Machine-learning estimates, not calculations

ML-estimated HSE06 predicts that C at a site normally held by Sn immediately neighbouring the F-on-O substitution in rutile SnO2 has an energy gain upon C_Sn(0) + F_O(+1) → C_Sn–F_O(+1) of 1.04 eV. ML-predicted HSE06 gives S on C's site next to Te on C's site in 4H-SiC a binding energy (positive if they attract) (S_C(0) + Te_C(0) → S_C–Te_C(0)) of 0.2 eV. estimated HSE06 gives Sn on Zr's site next to Y on Zr's site in monoclinic ZrO2 a binding energy (positive if they attract) (Sn_Zr(-2) + Y_Zr(-1) → Sn_Zr–Y_Zr(-3)) of -0.27 eV. ML-HSE06 gives a complex of one Ba atom in place of a host Ga atom and interstitial N at nearest-neighbour separation in wurtzite GaN in P63mc a binding energy, neutral complex from neutral partners of 1.87 eV. ML-HSE06 predicts that Ca on In's site next to Mg on In's site in zinc-blende InP has a complex binding energy for total charge 0 of 0.04 eV. estimated HSE06 predicts that the Re_In substitutional defect in the first coordination shell of one La atom in place of a host In atom in bixbyite In2O3 in Ia-3 has a charge-conserving binding energy for La_In(0) + Re_In(+3) → La_In–Re_In(+3) of 0.19 eV. ML-HSE06 gives In in place of one Hf atom next to an extra, interstitial Fe atom in monoclinic HfO2 a binding energy of the complex formed via In_Hf(-1) + Fe_i(+1) → In_Hf–Fe_i(0) of 0.49 eV. surrogate HSE06 predicts that a complex of a N_O substitution and a Li_i interstitial in Si2N2O in Cmc21 has a binding energy when E_F lies at the conduction band's bottom of -0.25 eV. estimated HSE06 predicts that the C_O-V_O pair in bixbyite Sc2O3 has a binding energy of the complex formed via C_O(-2) + v_O(+1) → C_O–v_O(-1) of 1.08 eV. ML-HSE06 gives the Ca_Ga-Li_i pair in zinc-blende GaAs a binding energy (positive if they attract) (Ca_Ga(-1) + Li_i(+1) → Ca_Ga–Li_i(0)) of 0.43 eV. ML-HSE06 gives a complex of Nb substituting for Al and F occupying one O site at nearest-neighbour separation in rhombohedral LaAlO3 a E_B (neutral) of 0.34 eV. estimated HSE06 predicts that Be on La's site next to Nb on La's site in hexagonal La2O3 has an equilibrium binding energy at the conduction band's bottom of 0.06 eV. surrogate HSE06 gives a Li_B substitution paired with a H_i interstitial in h-BN an association energy for Li_B(-1) + H_i(+1) → Li_B–H_i(0) of 3.68 eV. ML-predicted HSE06 gives a missing O atom next to an extra, interstitial K atom in wurtzite ZnO a binding energy (positive if they attract) (v_O(0) + K_i(+1) → v_O–K_i(+1)) of 0.17 eV. ML-predicted HSE06 gives Zn on the C sublattice as a nearest neighbour of the Zn_C substitutional defect in diamond (C) a binding energy (attraction positive) for Zn_C(-1) + Zn_C(-1) → Zn_C–Zn_C(-2) of 2.34 eV. surrogate HSE06 gives the As_Ga-Li_Ga complex in β-Ga2O3 a binding energy with the Fermi level at the conduction band's bottom of 0.23 eV.